Estimates from a network trained on simulations

We ran ML-r2SCAN on MgAg$_2$Ga$_2$ [C2/m] and found that its average sound velocity is 1.74 km/s.